Rough figures, taken from calculations and perturbed at random

[approximate HSE06] Si (silicon), complex of substitutional Ge and a H interstitial defect: binding energy (positive if they attract) (between neutral defects) = -0.38 eV
[approximate HSE06] monoclinic hafnium oxide, complex of Ba substituting for Hf and W substituting for Hf: transition level above valence band (+1/0) = 1.7 eV